ML-r2SCAN gives SrLi4As3 (P4/mmm) (remark: probably metallic, and in good metals electrons carry most of the heat) a minimum phonon thermal conductivity of 0.812 W/m-K.
ML-r2SCAN+rVV10 predicts that CsNdS<sub>2</sub> (R-3m) has a minimum phonon thermal conductivity of 0.498 W/m-K.
ML-r2SCAN gives BiAg<sub>5</sub>F<sub>8</sub> (I-4m2) a minimum phonon thermal conductivity of 0.499 W/m-K.
ML-r2SCAN+rVV10 gives ScIn7Sb8 (Pmma) a minimum phonon thermal conductivity of 0.372 W/m-K.
ML-r2SCAN gives ZnPt<sub>6</sub>Bi (P4/mmm) (remark: probably metallic, and in good metals electrons carry most of the heat) a minimum phonon thermal conductivity of 0.632 W/m-K.
ML-r2SCAN gives CaLa<sub>2</sub>ZrScSn<sub>7</sub> (Cmmm) (remark: probably metallic, and in good metals electrons carry most of the heat) a minimum phonon thermal conductivity of 0.526 W/m-K.
ML-r2SCAN predicts that Sr<sub>2</sub>Au<sub>4</sub>NiGa<sub>3</sub> (I-43m) (remark: probably metallic, and in good metals electrons carry most of the heat) has a minimum phonon thermal conductivity of 0.442 W/m-K.
ML-r2SCAN gives Cd<sub>2</sub>OSe (P3m1) a minimum phonon thermal conductivity of 0.489 W/m-K.
ML-r2SCAN gives Y<sub>6</sub>RuSe<sub>2</sub> (P-62m) (remark: probably metallic, and in good metals electrons carry most of the heat) a minimum phonon thermal conductivity of 0.591 W/m-K.
ML-r2SCAN predicts that Mg<sub>2</sub>Ag<sub>3</sub>Si (Cmmm) (remark: probably metallic, and in good metals electrons carry most of the heat) has a minimum phonon thermal conductivity of 0.715 W/m-K.
ML-r2SCAN gives Sc<sub>2</sub>Os<sub>5</sub>AlGe<sub>2</sub> (P4/mbm) (remark: probably metallic, and in good metals electrons carry most of the heat) a minimum phonon thermal conductivity of 0.96 W/m-K.
ML-r2SCAN predicts that Mn<sub>3</sub>Co<sub>2</sub>Te (Cmcm) (remark: probably metallic, and in good metals electrons carry most of the heat) has a minimum phonon thermal conductivity of 0.825 W/m-K.
ML-r2SCAN gives V<sub>6</sub>AlSn (Pm-3) (remark: probably metallic, and in good metals electrons carry most of the heat) a minimum phonon thermal conductivity of 1.11 W/m-K.
ML-r2SCAN gives Mg<sub>5</sub>RhFe<sub>4</sub> (P4/mmm) (remark: probably metallic, and in good metals electrons carry most of the heat) a minimum phonon thermal conductivity of 1.00 W/m-K.
ML-r2SCAN predicts that HfMnGa<sub>5</sub> (P4/mmm) (remark: probably metallic, and in good metals electrons carry most of the heat) has a minimum phonon thermal conductivity of 0.790 W/m-K.
ML-r2SCAN predicts that ScAgSn (P-62m) (remark: probably metallic, and in good metals electrons carry most of the heat) has a minimum phonon thermal conductivity of 0.679 W/m-K.
ML-r2SCAN predicts that BaSr<sub>2</sub>Y<sub>6</sub>O<sub>12</sub> (P-6) has a minimum phonon thermal conductivity of 1.19 W/m-K.
ML-r2SCAN+U gives CuCrAgO<sub>4</sub> (Imma) a minimum phonon thermal conductivity of 1.03 W/m-K.
ML-r2SCAN gives Ba<sub>4</sub>Sr<sub>4</sub>Ga<sub>3</sub>Si<sub>3</sub>Ni<sub>4</sub>Pd<sub>4</sub> (C2/c) (remark: probably metallic, and in good metals electrons carry most of the heat) a minimum phonon thermal conductivity of 0.482 W/m-K.
ML-r2SCAN gives CuRe2Ni2Mo11 (P-3m1) (remark: probably metallic, and in good metals electrons carry most of the heat) a minimum phonon thermal conductivity of 1.17 W/m-K.
ML-r2SCAN predicts that Y<sub>3</sub>Ag<sub>3</sub>TeS<sub>8</sub> (R-3m) has a minimum phonon thermal conductivity of 0.540 W/m-K.
ML-r2SCAN gives Sr<sub>4</sub>Mn<sub>2</sub>Ga<sub>2</sub>CN (P3m1) (remark: probably metallic, and in good metals electrons carry most of the heat) a minimum phonon thermal conductivity of 0.625 W/m-K.
ML-r2SCAN predicts that Au<sub>2</sub>ZrGa<sub>3</sub> (Cm) (remark: probably metallic, and in good metals electrons carry most of the heat) has a minimum phonon thermal conductivity of 0.635 W/m-K.
ML-r2SCAN gives GaSbO<sub>4</sub> (I4<sub>1</sub>md) a minimum phonon thermal conductivity of 1.79 W/m-K.